At the ML-r2SCAN meta-GGA level, ScB3(10-10) (P6/mmm) shows a WF of 3.52 eV.
At the ML-r2SCAN+rVV10 level, Al-Hf-Si-O-N glass (cation ratio Al:Hf:Si = 58:31:11, N/(N+O) = 0.5) (remark: a learned potential made the glass) shows a Young's modulus E of 176 GPa.
According to ML-r2SCAN with HSE06 band edges, a nitrogen atom occupying a selenium lattice site (N_{Se}) in Nb2Pd3Se8 (Pbam) (remark: further charges may be stable) has an acceptor ionization energy (0/−1) of 0.44 eV.
At the ML-r2SCAN+U level, Sr6Mn5O16 (Cmce) (remark: without LO-TO splitting) shows an ω_max(Γ) of 798 1/cm.
According to ML-r2SCAN+rVV10, C11H13FN2O (C2/m) has a shear elastic modulus of 5.4 GPa.
At the ML-r2SCAN meta-GGA level, CaZr3ZnNi4Ir3 (I-4) shows an estimated E_gap of 0.00 eV.
At the ML-r2SCAN with HSE06 band edges level, the interface between Sc3In and 4H-SiC(000-1) (remark: this method failed a lab check) shows an electron barrier height of 0.95 eV.
At the ML-HSE06 + spin-orbit coupling level, the Ge0.96875Si0.03125/Ge heterojunction, pseudomorphic on Si(110) (remark: this method failed a lab check) shows an Ec(Ge) - Ec(Si0.03125Ge0.96875) of -0.01 eV.
At the ML-r2SCAN meta-GGA level, the interface between V3Ge and Si(110) shows an interface energy of 0.54 J m⁻².
According to ML-r2SCAN meta-GGA, YMg2 (Pnma) has a plasma frequency of 3.03 eV.
At the ML-HSE06 + spin-orbit coupling level, In0.0625Ga0.9375As/In0.3125Al0.5Ga0.1875As0.625P0.375 on In0.125Ga0.875As(001) (remark: this method failed a lab check) shows an Ev(In0.0625Ga0.9375As) - Ev(In0.3125Al0.5Ga0.1875As0.625P0.375) of 0.42 eV.
At the ML-r2SCAN+rVV10 with HSE06 band edges level, an indium-site vacancy (V_{In}) in MgIn2GeAs4 (I-42m) (Δμ at the growth limit of lowest defect ΔHf) (remark: further charges may be stable) shows a formation energy ΔEf with the Fermi level at the center of the bandgap of 2.40 eV.
According to ML-HSEsol, Li2Mg4BeSe6 (I-4) has an estimated E_gap of 3.88 eV.
According to ML-r2SCAN meta-GGA, MgCo2Al9 (P6/mmm) has a shear elastic modulus of 63 GPa.
At the ML-r2SCAN+rVV10 with HSE06 band edges level, a Pd(100) contact to monolayer ZrNCl (remark: this method failed a lab check) shows an electron barrier height of 0.20 eV.
At the ML-r2SCAN with HSE06's shift level, Zr-Sr-O-N glass (cation ratio Zr:Sr = 81:19, N/(N+O) = 0.15) (remark: a learned potential made the glass; this method failed a lab check) shows an estimated Eg (Tauc) of 3.84 eV.
According to ML-r2SCAN meta-GGA, Ag6CdAl (P4/mmm) has a bulk modulus B of 101 GPa.
According to ML-r2SCAN meta-GGA, the interface between RhGe and GaN(000-1) has an interface energy of 1.72 J m⁻².
At the ML-r2SCAN meta-GGA level, RbSnTe2 (I4/mcm) shows a shear elastic modulus of 8.8 GPa.
At the ML-RPBE level, MoRu6Pb5(010) (Cmmm) shows a ΔE_H (RPBE) of -0.23 eV.
According to ML-r2SCAN+rVV10, SiScTaOx glass (Si:Sc:Ta = 43:37:20) (remark: a learned potential made the glass) has a density ρ of 4.10 g cm⁻³.
At the ML-PBEsol+U level, PrB3O6 (C2/c) shows an ε(0) of 8.9.
According to an ML model of the study of a defect (r2SCAN, against HSE06's band edges), interstitial H in Y2ScN3 (P-3m1) (remark: further charges may be stable) has a defect formation energy at mid-gap under the most favorable growth conditions of 0.45 eV.
At the ML-r2SCAN+rVV10 with HSE06 band edges level, GeS2(001) [P21/c] on top of OsP2(101) [Pnnm] shows an Ev(GeS2) - Ev(OsP2) of -1.42 eV.
At the ML model of a dielectric-dependent hybrid + spin-orbit coupling level, the β-Al1.5In0.25Ga0.25O3/β-In0.25Al0.75GaO3 heterojunction, pseudomorphic on β-Al1.25Ga0.75O3(−201) (remark: this method failed a lab check) shows an Ev(β-Al1.5In0.25Ga0.25O3) - Ev(β-Al0.75In0.25GaO3) of -0.23 eV.
According to ML-r2SCAN+rVV10 with HSE06 band edges, C(100) [Fd-3m] with a SrNbO3(100) [Pnma] overlayer (remark: this method failed a lab check) has an electron barrier height of 4.27 eV.
According to ML-r2SCAN meta-GGA, Mg24InAl15N32 (P1) has a r2SCAN-calculated ε_inf of 4.36.
At the ML-r2SCAN+rVV10 level, CsNdTe2 (R-3m) (at 300 K) shows a lattice thermal conductivity without isotope scattering of 2.16 W m-1 K-1.
According to ML-r2SCAN+rVV10, RaLaLiO3 (Cmcm) has a hole effective mass mp* of 2.54 m_0.
At the ML-r2SCAN meta-GGA level, Mn3Fe2S5 (Pmmn) shows a bulk modulus B of 21.2 GPa.
According to ML-r2SCAN+D3, As–Sb–Te–Se glass (38 at.% As, 13 at.% Sb, 26 at.% Te and 23 at.% Se) (remark: a learned potential made the glass) has a formation energy E_f of 0.03 eV per atom.
According to ML-r2SCAN meta-GGA, RbBPIrPt2 (I4/mcm) has a bulk resistivity at room temperature of 24.8 micro-ohm cm.